Crystal  Space group  System  Method  Remark  Result
monoclinic ordered NaCd0.5Hg0.5F3  No. 14  -  ML-HSE06  -  predicted band gap 4.03 eV
orthorhombic Li2MgCl4  No. 74  (1 1 0) face  ML-r²SCAN  -  surface energy 0.26 J/m²
GaAs0.125Sb0.875/In0.3125Al0.6875As0.875P0.125 on ZnSe(001)  -  -  ML-HSE06 + SOC  this method failed a lab check  hole barrier from the first layer into the second 1.36 eV
rhombohedral ordered In0.5625Ga0.4375As0.125P0.875  No. 160  -  ML-r²SCAN  -  electron effective mass 0.091 electron masses